Q: What does ML-r²SCAN with HSE06 band edges give for the Si(110)/NbAl3 interface, with Te segregation (remark: this method failed a lab check)?
A: The Φ_Bn is 0.26 eV.

Q: What does ML-r²SCAN give for the (111) facet of Ru2ZrGa [P4/mmm]?
A: The energy of hydrogen adsorption with the regularized-restored SCAN (r²SCAN) functional is -1.07 eV.

Task: estimate the ML-r²SCAN+rVV10 result for As8Mg9Sn25Te58 glass (remark: a learned potential made the glass).
Answer: volumetric mass density 5.62 g/cm3

Task: estimate the ML-r²SCAN result for CaLa2P4SO10 [P21/c].
Answer: enthalpy of formation -2.73 eV per atom

Task: estimate the ML-r²SCAN+rVV10 with HSE06 band edges result for the H_i defect in K3YAs2 [C2/c] (remark: further charges may be stable).
Answer: charge-state transition level (0/−) referenced to the VBM 0.98 eV

Task: estimate the ML-r²SCAN result for amorphous HfSiO4 covered by Sc3Hf, interfacial oxygen 2 nm⁻² (remark: a learned potential made the glass; this method failed a lab check).
Answer: effective workfunction Φ_eff 3.74 eV

Q: What does ML-r²SCAN with HSE06 band edges give for the N_O defect in AlNbO3 [Cm] (remark: further charges may be stable)?
A: The charge-state transition level (0/−) referenced to the VBM is 0.29 eV.

Q: What does ML-r²SCAN give for CdZnGaAsS2 [P3m1]?
A: The incompressibility is 68 GPa.